According to ML-DFT (r2SCAN), C17B15ClO4 [P1] has a r²SCAN bandgap excluding SOC of 0.98 eV.